Machine-learning estimates, not calculations

Within ML-r2SCAN+rVV10, P63/mmc Co(10-11) on Pnma Ni2Ge(101) is found to have an interfacial work of separation of 4.1 J m-2.